Machine-learning estimates, not calculations

[ML-r2SCAN+rVV10] Ca(111) (Fm-3m) deposited on MgF2(101) (P42/mnm) (remark: this method failed a lab check: work of separation): work of separation = 0.72 J/m²
[ML-r2SCAN+rVV10] Al2O3(01-12) (R-3c) deposited on BeS(100) (F-43m): work of separation = 2.04 J/m²
[ML-r2SCAN+rVV10] MoO2(100) (P42/mnm) deposited on CdCN2(01-12) (R-3m) (remark: this method failed a lab check: work of separation): work of separation = 0.56 J/m²
[ML-r2SCAN+rVV10] Co2AlSi2(11-20) (P-3m1) deposited on Fe3Si(110) (Fm-3m): work of separation = 3.52 J/m²
[ML-r2SCAN+rVV10] La(001)–KBr(110) interface (remark: this method failed a lab check: a work of adhesion's change between two substrates): work of separation = 0.47 J/m²
[ML-r2SCAN+rVV10] AuSn(10-11) (P63/mmc) deposited on Al(110) (Fm-3m): work of separation = 2.02 J/m²
[ML-r2SCAN+rVV10] RuAs2(010) (Pnnm) deposited on BeTe(110) (F-43m): work of separation = 1.26 J/m²
[ML-r2SCAN+rVV10] Nb3Pt(110) (Pm-3n) deposited on Ba2ZnBi2(110) (Ibam) (remark: this method failed a lab check: work of separation): work of separation = 1.58 J/m²
[ML-r2SCAN+rVV10] HoS(100) (Fm-3m) deposited on Bi2GeO5(110) (Cmc21) (remark: this method failed a lab check: work of separation): work of separation = 1.65 J/m²
[ML-r2SCAN+rVV10] Mo2N(001) (I41/amd) deposited on NdOBr(001) (P4/nmm) (remark: this method failed a lab check: work of separation): work of separation = 0.64 J/m²
[ML-r2SCAN+rVV10] Fm-3m Cs2PtCl6(110) on P21/c La2SiO5(100): work of separation = 0.39 J/m²
[ML-r2SCAN+rVV10] Ti9Se2(100) (Pbam) deposited on NbGe2(10-10) (P6222): work of separation = 3.86 J/m²
[ML-r2SCAN+rVV10] Ta6S(001) (C2/c) deposited on CaPtO3(110) (Cmcm) (remark: this method failed a lab check: work of separation): work of separation = 5.78 J/m²
[ML-r2SCAN+rVV10] Fm-3m Ba2MgWO6(111) on R-3 CaPtF6(01-12): work of separation = 0.85 J/m²
[ML-r2SCAN+rVV10] Au(110) (Fm-3m) deposited on YGe(111) (Cmcm): work of separation = 2.39 J/m²
[ML-r2SCAN+rVV10] P-3m1 TiSe2(0001) on P63/mmc Ti3AlC2(0001): work of separation = 2.89 J/m²
[ML-r2SCAN+rVV10] PtGe2(101) (Pnnm) deposited on Sc2C(01-11) (P-3m1): work of separation = 2.73 J/m²
[ML-r2SCAN+rVV10] CuAu(101)–PtSi(111) interface (remark: this method has passed no lab check, and failed one on pairs that react): work of separation = 2.26 J/m²
[ML-r2SCAN+rVV10] Cs(100) (Im-3m) deposited on Co2MnGa(100) (Fm-3m): work of separation = 1.13 J/m²
[ML-r2SCAN+rVV10] P63mc MoN(11-20) on Pm-3m ThRh3(111): work of separation = 4.06 J/m²
[ML-r2SCAN+rVV10] Ni3B(001) (Pnma) deposited on PtAl(110) (P213): work of separation = 3.73 J/m²
[ML-r2SCAN+rVV10] Ca3BiN(110) (Pm-3m) deposited on NaTlO2(10-14) (R-3m): work of separation = 1.08 J/m²
[ML-r2SCAN+rVV10] Fe3Al(110) (Fm-3m) deposited on SrCN2(01-12) (R-3m) (remark: this method failed a lab check: work of separation): work of separation = 1.1 J/m²
[ML-r2SCAN+rVV10] P4/mmm FeNi(001) on Pm-3m CuAu3(111): work of separation = 3.51 J/m²
[ML-r2SCAN+rVV10] K(110) (Im-3m) deposited on Co2MnSn(110) (Fm-3m): work of separation = 1.06 J/m²
[ML-r2SCAN+rVV10] Co(110) (Fm-3m) deposited on ZrSi2(010) (Cmcm): work of separation = 4.9 J/m²
[ML-r2SCAN+rVV10] Sb2S3(101) (Pnma) deposited on Ga2Te5(101) (I4/m): work of separation = 0.28 J/m²
[ML-r2SCAN+rVV10] Pmn21 Ag3PS4(010) on Pnma GeS(100): work of separation = 0.37 J/m²
[ML-r2SCAN+rVV10] Ti3Al(0001) (P63/mmc) deposited on Ba3P2O8(0001) (R-3m) (remark: this method failed a lab check: work of separation): work of separation = 0.81 J/m²
[ML-r2SCAN+rVV10] PaIr3(111) (Pm-3m) deposited on Ti2GaN(0001) (P63/mmc): work of separation = 5.79 J/m²
[ML-r2SCAN+rVV10] V3Sb(110) (Pm-3n) deposited on NiSb(0001) (P63/mmc): work of separation = 4.73 J/m²
[ML-r2SCAN+rVV10] NbN(10-11) (P-6m2) deposited on ZrSi2(001) (Cmcm): work of separation = 3 J/m²